Estimates for ideal, clean interfaces

Pt (100) grown on Cu<sub>2</sub>SiSe<sub>3</sub> (010)
functional: estimated r2SCAN+rVV10
remark: this method failed a lab check: work of separation
work of separation: 2.5 J/m²

RuAl (100) grown on Ca<sub>2</sub>AsI (0001)
functional: estimated r2SCAN+rVV10
remark: this method failed a lab check: work of separation
work of separation: 1 J/m²

LaRh (001) grown on LaPt<sub>2</sub> (100)
functional: estimated r2SCAN+rVV10
work of separation: 2.5 J/m²

RbCaF<sub>3</sub> (100) grown on PbSe (100)
functional: estimated r2SCAN+rVV10
work of separation: 0.6 J/m²

Pd<sub>13</sub>Te<sub>3</sub> (100) grown on KCl (100)
functional: estimated r2SCAN+rVV10
remark: this method failed a lab check: work of separation
work of separation: 0.5 J/m²

Y (0001) deposited on TaN (001) (rock salt type)
functional: estimated r2SCAN+rVV10
remark: this method has passed no lab check, and failed one on pairs that react
work of separation: 2.7 J/m²